ML-r²SCAN gives ZrNbV4 (F-43m) a transport spin polarisation of -1 %.

ML-r²SCAN gives monoclinic Sc16Zn2NiAg2Pt (C2/m, No. 12) a transport spin polarisation of 9 %.

ML-r²SCAN predicts that monoclinic V4CeRh3O12 (Pm, No. 6) has a transport spin polarisation of 98 %.

ML-r²SCAN gives hexagonal V4AuNbN2 (P-6m2, No. 187) a transport spin polarisation of -4 %.

ML-r²SCAN predicts that tetragonal Al2Fe7CuAgIr (P-42m, No. 111) has a transport spin polarisation of 68 %.

ML-r²SCAN gives Hf2Co4CuSnMo (P-4m2) a transport spin polarisation of 42 %.

ML-r²SCAN predicts that Ba2SrMn3Cu3Si4 (I-4m2) has a transport spin polarisation of 25 %.

ML-r²SCAN gives orthorhombic Mg7Co2Ge2 (Pnma, No. 62) a transport spin polarisation of 32 %.

ML-r²SCAN predicts that tetragonal Zr4Sc12Zn4Co15Rh45 (P4/mmm, No. 123) has a transport spin polarisation of 18 %.

ML-r²SCAN gives tetragonal Y3Cu2Rh (P4/mmm, No. 123) a transport spin polarisation of 1 %.

ML-r²SCAN gives Cr2AlB2 (P4/mbm) a transport spin polarisation of -13 %.

ML-r²SCAN predicts that tetragonal MnPdGa2 (P4/mmm, No. 123) has a transport spin polarisation of 32 %.

ML-r²SCAN gives monoclinic Ta2V4Ge4CN3 (C2/m, No. 12) a transport spin polarisation of -10 %.

ML-r²SCAN predicts that tetragonal Sr2CaFe12Sb24 (I4/mmm, No. 139) has a transport spin polarisation of 28 %.

ML-r²SCAN gives cubic PuNi2 (Fd-3m, No. 227) a transport spin polarisation of -45 %.

ML-r²SCAN predicts that cubic ScNi4Co (F-43m, No. 216) has a transport spin polarisation of 18 %.

ML-r²SCAN gives monoclinic VPd3As4 (P2/m, No. 10) a transport spin polarisation of 1 %.

ML-r²SCAN gives tetragonal VNi6In (P4/mmm, No. 123) a transport spin polarisation of 6 %.

ML-r²SCAN predicts that orthorhombic MoCoGa (Pnma, No. 62) has a transport spin polarisation of 7 %.

ML-r²SCAN predicts that orthorhombic Ge3RuN (Cmcm, No. 63) has a transport spin polarisation of 11 %.

ML-r²SCAN gives triclinic Cr13CoGe3Ru16Rh2 (P1, No. 1) a transport spin polarisation of 2 %.

ML-r²SCAN predicts that cubic ScTi10Ir9Rh4 (Pm-3m, No. 221) has a transport spin polarisation of 11 %.

ML-r²SCAN gives trigonal SmScRuO6 (P312, No. 149) (remark: 4f moments left out) a transport spin polarisation of 100 %.

ML-r²SCAN gives orthorhombic SmMnSi2Ni10 (Ibam, No. 72) (remark: 4f moments left out) a transport spin polarisation of 33 %.